# Machine-learning estimates for materials that may not exist (not simulated directly)

Calculations on HgAlAsS (R3m, #160) (for T = 300 K) with ML-r²SCAN yield a heat-capacity-weighted anharmonic phonon linewidth as a percentage of frequency of 2.96.

Calculations on Nb7Ga2Mo3Pt8 (P1) with ML-r²SCAN yield a width of the hyperbolic frequency range of 0.000 eV.

With ML-r2SCAN+rVV10, we obtain for InGaP2(001) [zincblende (100)] with a SrAs(10-10) overlayer an interfacial dipole energy of -1.64 eV.

Calculations on Cd7Be8IrSe16 (Fdd2, #43) with ML-r²SCAN yield a cohesive energy of the solid of 3.38 eV atom⁻¹.

With ML-r²SCAN, we obtain for Li2SrS2 (P-3m1) a splitting between the lowest and second-lowest conduction bands of 1.77 eV.

Calculations on SrIrSiO6 (P312, #149) with ML-r²SCAN yield a vibrational Helmholtz free energy at 100 K of 75.0 meV/atom.

With ML-r²SCAN, we obtain for Sr3Lu2O6 (Amm2, #38) a refr. index of 1.91.

Calculations on Ba7SrTe8O24 (I4mm, #107) with ML-r2SCAN shifted to the HSE06 gap yield a refractive index nc at 589 nm of 2.08.

Calculations on Na3TlBi2Se6 (C2/m, #12) with ML-HSE06 yield a predicted smallest valence-to-conduction band separation at the same k-point of 1.43 eV.

Calculations on the junction between AlSb0.1875As0.8125 and GaSb0.3125P0.6875, pseudomorphic on In0.25Ga0.75Sb(001) with ML-HSE06 + SOC yield a predicted bandgap of AlAs0.8125Sb0.1875 of 0.74 eV.

Calculations on Nb5Sb12Te3Mo3W2 (P-6m2, #187) with ML-r²SCAN yield an interband contribution to ε2 at 5 eV of 14.5.

With ML-r2SCAN shifted to the HSE06 gap, we obtain for Y2TlVO6 (R3, #146) a n at 589 nm of 2.31.